Calculated results with some random noise added

{"compound": "monoclinic HfO2", "system": "Sc on Hf's site next to interstitial Cu", "method": "approximate HSE06", "transition level for +2/+1 relative to the VBM [eV]": 0.85}